ordered Mg0.25Zn0.75Te [P-43m] by ML-HSE -> estimated minimum direct band gap 2.3 eV
MnFe2AuF9 [C2] by ML-r2SCAN+U -> estimated minimum direct band gap 1.1 eV
ordered Hg0.5Cd0.5BeO2 [I-4] by ML-r2SCAN+rVV10 -> estimated minimum direct band gap 1.2 eV
Sr3AlRhO6 [C2/m] by ML-r²SCAN -> estimated minimum direct band gap 2.7 eV